{"formula": "sulfur hexafluoride", "sg": "Im-3m", "xc": "ML-rev-vdW-DF2", "predicted band gap [eV]": 6.4}
{"formula": "AlAuSeO6", "sg": "P-3m1", "case": "oxygen vacancy hopping, ion charge: -2, path: the easiest", "xc": "ML-HSE06 on a learned potential's paths", "migration barrier [eV]": 1.4}
{"formula": "KBa4NaTa6O20", "sg": "P-1", "xc": "ML-r²SCAN+rVV10", "shear modulus [GPa]": 43}
{"formula": "BaMnVPO8", "sg": "C2/m", "xc": "ML-HSE06", "predicted band gap [eV]": 3.1}
{"formula": "InAlP2(001) with a Hf5Sn3 overlayer", "xc": "ML-r²SCAN with HSE06 band edges", "remark": "this method failed a lab check", "electron barrier [eV]": 1.0}
{"formula": "NbRe2As9P3Pt3", "sg": "I4/mmm", "xc": "ML-r2SCAN", "shear modulus [GPa]": 97}
{"formula": "BaCa11Al2Au2", "sg": "P63/mmc", "case": "(10-10) surface", "xc": "ML-RPBE", "adsorption energy of CO by RPBE [eV]": -1.2}
{"formula": "Fddd TiGe2(111) deposited on Pm-3m SrTiO3(110)", "xc": "ML-r²SCAN+rVV10 with HSE06 band edges", "remark": "this method failed a lab check", "electron barrier [eV]": 0.2}
{"formula": "BiSc0.25Ga0.75O3/Bi0.5La0.5LuO3 heterojunction, (001) orientation, at the in-plane lattice constant of La0.5Bi0.5LuO3", "xc": "an ML model of a dielectric-dependent hybrid + SOC", "remark": "this method failed a lab check", "hole barrier from the first layer into the second [eV]": 0.0}
{"formula": "K4Mg3H10", "sg": "Cmce", "case": "tin substituting for magnesium (Sn_Mg)", "xc": "ML-HSE06", "remark": "further charges may be stable", "transition level above valence band (0/-1) [eV]": 4.1}
{"formula": "Ag2BeGeSe4", "sg": "I-4", "case": "nickel substituting for germanium (Ni_Ge)", "xc": "ML-r²SCAN with HSE06 band edges", "remark": "further charges may be stable", "transition level above valence band (0/-1) [eV]": 0.7}
{"formula": "TiO2-terminated SrTiO3(001) (cubic perovskite structure)–Mg(0001) interface", "xc": "ML-r²SCAN+rVV10 with HSE06 band edges", "electron barrier [eV]": 0.0}
{"formula": "monolayer HfS2 on Ga(010)", "xc": "ML-r²SCAN+rVV10", "unrelaxed work of separation [J/m²]": 0.6}
{"formula": "Sc3Al5O12(100)", "sg": "Pm", "xc": "ML-r2SCAN", "surface energy [J/m²]": 1.2}
{"formula": "CaCdTe2", "sg": "P3m1", "xc": "ML-r²SCAN+rVV10", "energy of formation [eV per atom]": -1.1}
{"formula": "SrTiO3/AgTaO3 heterojunction, (001) orientation, at the in-plane lattice constant of NdGaO3", "xc": "an ML model of a dielectric-dependent hybrid + SOC", "remark": "this method failed a lab check", "hole barrier from the first layer into the second [eV]": -0.4}
{"formula": "amorphous Si45Al38Zr17 oxide", "xc": "ML-r²SCAN+rVV10", "remark": "a learned potential made the glass", "formation energy [eV/atom]": -3.1}
{"formula": "amorphous Ge–Si–Se (29 at.% Ge, 11 at.% Si and 60 at.% Se)", "xc": "ML-r²SCAN+D3", "remark": "a learned potential made the glass", "formation energy [eV/atom]": -0.2}
{"formula": "Ba3Ge2", "sg": "P4_32_12", "case": "barium monovacancy (V_Ba)", "xc": "ML-r²SCAN with HSE06 band edges", "remark": "further charges may be stable", "transition level above valence band (0/-1) [eV]": 0.0}
{"formula": "amorphous Co–Ta (96 at.% Co and 4 at.% Ta)", "xc": "ML-r2SCAN", "remark": "a learned potential made the glass", "formation energy [eV/atom]": 0.1}
{"formula": "RbTlDy4Ta2W4O24", "sg": "C2", "xc": "ML-PBE0", "remark": "without LO-TO splitting", "top optical phonon [cm⁻¹]": 957}
{"formula": "Nd3LuHf4O14(21-31)", "sg": "R-3m", "xc": "ML-r2SCAN", "surface energy [J/m²]": 1.3}
{"formula": "VGa3Sn4", "sg": "P-43m", "xc": "ML-r²SCAN+rVV10", "shear modulus [GPa]": 22}
{"formula": "amorphous BaAlSiOx (Ba:Al:Si = 55:26:19)", "xc": "ML-r²SCAN+rVV10", "remark": "a learned potential made the glass", "density [g/cm³]": 4.5}
{"formula": "tellurium", "sg": "Fm-3m", "case": "dilute limit of Cu doping", "xc": "ML-r2SCAN", "heat of solution from its element [eV]": 0.2}
{"formula": "amorphous As–S (17 at.% As and 83 at.% S)", "xc": "ML-r²SCAN+D3", "remark": "a learned potential made the glass", "formation energy [eV/atom]": 0.0}
{"formula": "barium selenide", "sg": "P4_2/ncm", "case": "fluorine substituting for selenium (F_Se), in the growth limit that most favours this defect", "xc": "ML-r²SCAN+rVV10 with HSE06 band edges", "remark": "further charges may be stable", "formation energy with Fermi level in mid gap [eV]": -0.3}
{"formula": "BaIrAlGa2(111)", "sg": "Cm", "xc": "ML-r2SCAN", "surface energy [J/m²]": 0.9}
{"formula": "Pd5InSe", "sg": "P4/mmm", "case": "Se_i diffusion, path: the easiest", "xc": "ML-r²SCAN on a learned potential's paths", "migration barrier [eV]": 1.2}
{"formula": "P6_3/mmc Ta2AlC(0001) deposited on P-1 HfZrO4(001) [baddeleyite (001)]", "xc": "ML-r²SCAN+rVV10 with HSE06 band edges", "remark": "this method failed a lab check", "electron barrier [eV]": 1.0}
{"formula": "CaLu2S4", "sg": "Pnma", "xc": "ML-r2SCAN", "static permittivity": 16}
{"formula": "Fddd TiSi2(111) deposited on Ia-3 Mg3P2(110)", "xc": "ML-r²SCAN+rVV10 with HSE06 band edges", "remark": "this method failed a lab check", "electron barrier [eV]": 0.4}